A fitted model's guesses for real and hypothetical materials:

At the ML-HSE06 level, Sr$_2$Ag$_2$ThS$_5$(100) in #12 (from the bulk band edges) shows an ionization energy of 5.56 eV. According to ML-r²SCAN, a (112) slab of zirconium silicate (ZrSiO$_4$) in #88 (from the bulk band edges) has an ionization energy of 8.07 eV. According to ML-r²SCAN, BaSi(PO$_4$)$_2$(13-1) in #12 (from the bulk band edges) has an ionization energy of 8.14 eV. At the ML-r²SCAN level, Ba$_6$Ge$_2$N(10-1) in #14 (from the bulk band edges) shows an ionization energy of 2.07 eV. At the ML-HSE06 level, PtGeS(110) in #29 (from the bulk band edges) shows an ionization energy of 5.76 eV. According to ML-r²SCAN, a (01-15) slab of strontium arsenate (Sr$_3$(AsO$_4$)$_2$) in #166 (from the bulk band edges) has an ionization energy of 7.18 eV. At the ML-r2SCAN+U level, Si$_3$BeF$_6$(11-23) in #148 (from the bulk band edges) shows an ionization energy of 6.11 eV. According to ML-HSE06, the (100) surface of Ga2AsP in P-4m2 (from the bulk band edges) has an ionization energy of 5.48 eV. According to ML-r2SCAN+U, a (011) slab of manganese chromate (MnCrO$_4$) in #13 (from the bulk band edges) has an ionization energy of 6.93 eV. At the ML-r2SCAN+U level, the (010) surface of Cd2(SO3)F2 in Pnma (from the bulk band edges) shows an ionization energy of 7.33 eV. At the ML-HSE06 level, SbON(111) in #12 (from the bulk band edges) shows an ionization energy of 5.68 eV. According to ML-HSE06, B$_3$Se$_3$S(102) in #119 (from the bulk band edges) has an ionization energy of 5.83 eV.